Estimated by a model fitted to DFT

Q: What does surrogate r2SCAN+rVV10 give for fcc Cu(100) on a hexagonal GaN(10-10) substrate (remark: this method failed a lab check: work of separation)?
A: The work of separation (WoS) is 2.08 J/m^2.

Q: What does surrogate r2SCAN+rVV10 give for P42/mnm GeO2(100) on P2/c LuTaO4(010)?
A: The work of separation (WoS) is 0.32 J/m^2.